formula	space group	system	method	remark	result
a-Se₀.₃₆As₀.₂₆Ge₀.₂Sn₀.₁₈	-	-	ML-r²SCAN	a learned potential made the glass	static dielectric constant 25.0
Li₃SrTiN₃	R3̄	neutral N monovacancy, N-rich	ML-r²SCAN	-	defect formation energy 4.30 eV
CsLa₂RuO₆	P2₁/c	(113̄) facet	ML-r²SCAN	-	surface energy γ 0.69 J m⁻²
monolayer SnS on NiAl(110)	-	-	ML-r2SCAN+rVV10 with HSE06 band edges	this method failed a lab check	Schottky barrier to the conduction band 0.99 eV